A (10-14)-oriented surface of PbSb2O4 [R-3m, #166] (from the bulk band edges) was studied in ML-HSE06 hybrid DFT, where its electron affinity equals 2.68 eV. FeCoGe2 [P21, #4] was studied in ML-r2SCAN meta-GGA, where its elastic constant (C13) equals 88 GPa. Within ML-r²SCAN+U, Na10VP4Pd2O14F9 [Imma] is found to have a largest spin moment within a sphere of 1.32 μB. A (113)-oriented surface of GeSi15 [P-1, #2] was studied in ML-r2SCAN meta-GGA, where its predicted gap at face equals 0.09 eV.